Machine-learning estimates, not calculations

4H-SiC, interstitial Cr carrying total charge +2
functional: ML-estimated r2SCAN
rate-limiting migration barrier: 3.09 eV

monoclinic HfO2, C_O substitution next to a Re_Hf substitution
functional: estimated HSE06
remark: shallow levels aren't counted
thermodynamic -2/-3 level above the valence band: 5.37 eV

alpha-Al2O3, As on Al's site next to Ti on Al's site
functional: estimated HSE06
remark: shallow levels aren't counted
ε(+2/+1) above the valence band maximum: 3.3 eV